Estimates, from a fitted model

# ML-estimated Young's modulus [GPa]; ML-estimated enthalpy of formation ΔH_f [eV/atom]
CCe3Tl: 80, -0.49
Eu3MgH8: 75, -0.60
YRh6Se4: 140, -0.59
MoNbV0.85Ta0.15: 170, -0.09
Zr0.6Nb0.4C: 460, -0.96
PrFe6.3Ga5.7: 160, -0.29
NbSV: 220, -0.84
Ti2N0.05Sn0.95C: 220, -0.80